Estimated by a model fitted to DFT

film of tetragonal TiAl(110) on orthorhombic AlInN$_2$(110) [wurtzite (10-10)] by estimated r2SCAN+rVV10 (remark: this method failed a lab check: work of separation) -> work of separation 2.5 J m-2